Task: estimate the ML-B3LYP, of the electrons alone, at long wavelengths result for CuPdO3 (space group R-3c).
Answer: birefringence 0.212